Learned estimates of DFT results for known or invented materials

Bi₄O₃S₃ [#8] by ML-r2SCAN+rVV10 and r2SCAN → band center of the strongest IR absorption 183 cm^-1
NiSc2SbO6 [R-3] by ML-r2SCAN+U → band center of the strongest IR absorption 366 cm^-1
defect chalcopyrite Ga₂MnS₄ by ML-r2SCAN and PBEsol+U → band center of the strongest IR absorption 310 cm^-1
CdMgSe₂ [#115] by ML-DFT-r2SCAN → band center of the strongest IR absorption 268 cm^-1
Na2RuO4 [Pnma] by ML-r2SCAN and HSE06 → band center of the strongest IR absorption 791 cm^-1
Mo₆Cu₈Mn₂ThSe₁₆ [#36] by ML-DFT-r2SCAN → band center of the strongest IR absorption 245 cm^-1
HgZn2S3 [Cmc21] by ML-r2SCAN+rVV10 and r2SCAN → band center of the strongest IR absorption 254 cm^-1
UAgS₃ [#161] by ML-r2SCAN+rVV10 and r2SCAN → band center of the strongest IR absorption 218 cm^-1
WCrTiBa₃O₉ [#6] by ML-r2SCAN+U and HSE06 → band center of the strongest IR absorption 322 cm^-1
Mg₂As₂O₇ [#147] by ML-DFT-r2SCAN → band center of the strongest IR absorption 794 cm^-1
ScO₂ [#62] by ML-r2SCAN+U and HSE06 → band center of the strongest IR absorption 308 cm^-1
ZrPrF₇ [#156] by ML-DFT-r2SCAN → band center of the strongest IR absorption 490 cm^-1
Au₂PdMgO₆ [#15] by ML-r2SCAN+U and HSE06 → band center of the strongest IR absorption 605 cm^-1
Al₃MnO₈ [#166] by ML-r2SCAN and HSE06 → band center of the strongest IR absorption 556 cm^-1
LiH₂AsO₄ [#33] by ML-DFT-r2SCAN → band center of the strongest IR absorption 2807 cm^-1
FePt₄Ge₂S₇ [#5] by ML-r2SCAN and PBEsol+U → band center of the strongest IR absorption 335 cm^-1
SrZr(AsS4)2 [I-4m2] by ML-DFT-r2SCAN → band center of the strongest IR absorption 352 cm^-1
Ca11(CN2)2N6 [P42/mnm] by ML-DFT-r2SCAN → band center of the strongest IR absorption 1807 cm^-1
AgFN4H4 [P-1] by ML-r2SCAN+rVV10 and r2SCAN → band center of the strongest IR absorption 3067 cm^-1
Zn₃SrH₈ [#160] by ML-DFT-r2SCAN → band center of the strongest IR absorption 1036 cm^-1
CrMg₃Ge₂O₉ [#12] by ML-r2SCAN+U and HSE06 → band center of the strongest IR absorption 460 cm^-1
PbK₂As₄O₁₂ [#82] by ML-DFT-r2SCAN → band center of the strongest IR absorption 759 cm^-1
Cd2ZrTiSi2O10 [P-1] by ML-DFT-r2SCAN → band center of the strongest IR absorption 757 cm^-1
WCo(PO4)2 [P2/c] by ML-r2SCAN+U and HSE06 → band center of the strongest IR absorption 994 cm^-1
In₂ZnO₄ [#11] by ML-DFT-r2SCAN → band center of the strongest IR absorption 342 cm^-1
Cd₂ZrSe₄ [#8] by ML-r2SCAN and PBEsol+U → band center of the strongest IR absorption 131 cm^-1
TaNd₂KO₆ [#12] by ML-DFT-r2SCAN → band center of the strongest IR absorption 330 cm^-1
Zn₃Ti₂KPO₁₀ [#64] by ML-r2SCAN and HSE06 → band center of the strongest IR absorption 798 cm^-1
AuLaTe₂ [#31] by ML-r2SCAN+rVV10 and r2SCAN → band center of the strongest IR absorption 119 cm^-1
ThTe₂ [#164] by ML-r2SCAN+rVV10 and r2SCAN → band center of the strongest IR absorption 109 cm^-1
Ga₂Al₂BaTe₇ [#113] by ML-r2SCAN+rVV10 and r2SCAN → band center of the strongest IR absorption 295 cm^-1
BaMg2Sb2 [P-3m1] by ML-r2SCAN+rVV10 and r2SCAN → band center of the strongest IR absorption 214 cm^-1